| formula | space group | case | method | remark | result |
|---|---|---|---|---|---|
| Ni2Hf2WSi4 (nickel hafnium tungsten silicide) | #62 | - | ML-r2SCAN | - | bulk modulus B0 197 GPa |
| Hf2Sn3 | Cmce | (021) surface | ML-r2SCAN | - | specific surface energy 1.09 J m⁻² |
| Ra2LuPaO6 (radium lutetium protactinium oxide) | #225 | - | ML-r2SCAN | - | mh 1.43 m_e |
| PbHf0.75Sn0.25O3/KNbO3 on BaSn0.5Ti0.5O3(001) | - | - | an ML model of a dielectric-dependent hybrid + SOC | this method failed a lab check | conduction band offset Ec(KNbO3) − Ec(PbHf0.75Sn0.25O3) -1.12 eV |